Estimated by a model fitted to DFT

film of V3B4(001) [Immm] on Cr(110) [Im-3m] by ML-r2SCAN+rVV10 => W_sep 4.58 J m-2
film of NdCd(110) [Pm-3m] on LaTaO4(100) [P2_1/c] by ML-r2SCAN+rVV10 (remark: this method failed a lab check: work of separation) => W_sep 1.56 J m-2
film of Mo2GaC(0001) [P6_3/mmc] on NbRh3(110) [Pm-3m] by ML-r2SCAN+rVV10 => W_sep 5.15 J m-2
film of Al(111) [Fm-3m] on TaRu(101) [P4/mmm] by ML-r2SCAN+rVV10 => W_sep 3.47 J m-2
film of TiSi(210) [Pnma] on AcH2(111) [Fm-3m] by ML-r2SCAN+rVV10 => W_sep 1.62 J m-2
film of CoPt(101) [P4/mmm] on NiSi2(111) [Fm-3m] by ML-r2SCAN+rVV10 => W_sep 3.39 J m-2
film of PdCoO2(0001) [R-3m] on GaF3(10-14) [R-3c] by ML-r2SCAN+rVV10 (remark: this method failed a lab check: work of separation) => W_sep 1.58 J m-2
film of V2GaC(0001) [P6_3/mmc] on YH2(111) [Fm-3m] by ML-r2SCAN+rVV10 => W_sep 2.62 J m-2
P4/mmm CoPt(001) on Pm-3m LaZn(110) by ML-r2SCAN+rVV10 => W_sep 3.75 J m-2
P42/ncm AuI(001) on I-42m Cu2HgSiTe4(001) by ML-r2SCAN+rVV10 => W_sep 0.34 J m-2
HfSiO4(100) (zircon type) covered by Pb(111) by ML-r2SCAN+rVV10 (remark: this method failed a lab check: a work of adhesion's change between two substrates) => W_sep 0.39 J m-2
I-42m Cu2ZnSiTe4(001) on R-3m RbTmO2(0001) by ML-r2SCAN+rVV10 => W_sep 0.29 J m-2